Estimated by a model fitted to DFT

MgO, phosphorus–barium complex (PO–BaMg) by estimated HSE06 → binding energy (positive if they attract) (Fermi level at the conduction band's bottom) 0.21 eV
InGaZnO4 (space group P2/m), Ga on Zn's site next to Sb on Zn's site, an ordered alloy by surrogate HSE06 → binding energy (positive if they attract) (Fermi level at mid-gap) -1.02 eV
Si, sodium–silver complex (Na_i–Ag_Si) by ML-estimated HSE06 → binding energy (positive if they attract) (Fermi level at the valence band's top) 0.2 eV
C (space group Fd-3m), chlorine–nitrogen complex (Cl_i–N_C) by ML-HSE06 → binding energy (positive if they attract) (N_C(0) + Cl_i(-1) → N_C–Cl_i(-1)) 2.95 eV
argutite (GeO2), gallium–carbon complex (GaGe–CGe) by surrogate HSE06 → binding energy (positive if they attract) (between neutral defects) 0.75 eV
hafnon (HfSiO4), sulfur–nickel complex (SO–NiHf) by estimated HSE06 → binding energy (positive if they attract) (Ni_Hf(0) + S_O(+2) → Ni_Hf–S_O(+2)) 3.39 eV
m-HfO2, lithium–lithium complex (Li_i–Li_i) by ML-HSE06 → binding energy (positive if they attract) (between neutral defects) 0.76 eV
α-Al2O3, sodium–silicon complex (Na_i–Si_Al) by surrogate HSE06 → binding energy (positive if they attract) (Si_Al(-3) + Na_i(-1) → Si_Al–Na_i(-4)) 1.61 eV
GaAs, zirconium–tellurium complex (ZrGa–TeAs) by ML-estimated HSE06 → binding energy (positive if they attract) (Fermi level at the conduction band's bottom) -0.04 eV
Si2N2O (space group Cmc2_1), vacancy–strontium complex (VSi–SrSi) by ML-predicted HSE06 → binding energy (positive if they attract) (Sr_Si(0) + v_Si(+1) → Sr_Si–v_Si(+1)) 3.56 eV
m-ZrO2, fluorine–zinc complex (F_i–Zn_Zr) by ML-predicted HSE06 → binding energy (positive if they attract) (Zn_Zr(+1) + F_i(0) → Zn_Zr–F_i(+1)) 1.17 eV
diamond-cubic Ge (space group Fd-3m), interstitial Cl next to interstitial Co by ML-estimated HSE06 → binding energy (positive if they attract) (Cl_i(+1) + Co_i(+1) → Cl_i–Co_i(+2)) 0.07 eV